Sc-Ca-In compound ScCa$_2$In$_2$ in Pnma, no. 62, (013) face by ML-r2SCAN → work function 3.29 eV
amorphous Si34Se66 by ML-HSE06 (remark: a learned potential made the glass) → predicted gap without tail states 3.01 eV
Fe$_3$RbFr$_2$As$_6$O$_{21}$ in P$\bar{3}$m1, no. 164 by ML-r2SCAN → formation energy -1.59 eV/atom
bilayer Pd2TlSe3 by ML-r2SCAN+rVV10 (remark: this method failed a lab check) → work of separation 0.526 J/m²
AgMg$_2$GaS$_4$ (silver magnesium gallium sulfide) in I$\bar{4}$2m, no. 121, (100) face by ML-r2SCAN → surface energy 0.76 J/m2
Sb impurity in Ni at T = 800 K by ML-r2SCAN → free energy of segregation to grain boundaries -0.72 eV
Bi$_4$Ag$_{15}$Zn$_2$Nb$_2$Be in I$\bar{4}$3m, no. 217 by ML-r2SCAN → shear modulus 25.6 GPa
Sc$_8$C$_3$OBr$_4$ in R$\bar{3}$m, no. 166 by ML-r2SCAN+rVV10 → formation energy -1.50 eV/atom
Fe-Al compound Fe$_4$Al$_3$ in R$\bar{3}$m, no. 166 by ML-PBEsol + SOC → phonon-limited resistivity at 300 K 36.1 μΩ cm
film of copper gallium oxide (01$\bar{1}$2) on magnesium fluoride (100) by ML-r2SCAN+rVV10 with HSE06 band edges → valence offset (film less substrate) 5.36 eV
a-InAsSbTe (atomic ratio In:As:Sb:Te = 7:9:3:81) by ML-r2SCAN+rVV10 (remark: a learned potential made the glass) → formation energy 0.04 eV/atom
Sc$_4$SiSe$_4$S$_4$ in P2$_1$/c, no. 14 by ML-r2SCAN and r2SCAN+rVV10 → electronic permittivity 7.31
LaHfNbO$_6$ (lanthanum hafnium niobium oxide) in P$\bar{3}$1c, no. 163, neutral O monovacancy, μ_O at the O-rich limit by ML-r2SCAN → formation energy 6.40 eV
PbTiO3/LaAl0.5Sc0.5O3 on KNbO3(001) by an ML model of a dielectric-dependent hybrid + SOC (remark: this method failed a lab check) → electron barrier from the first layer into the second 2.82 eV
SRO(010) deposited on Al$_5$C$_3$N(0001) by ML-r2SCAN+rVV10 with HSE06 band edges (remark: this method failed a lab check) → electron barrier 1.46 eV
a-Si–La–O–N (32.9 at.% Si, 2.1 at.% La, 57.2 at.% O and 7.8 at.% N) by ML-r2SCAN+rVV10 (remark: a learned potential made the glass) → density 2.63 g/cm³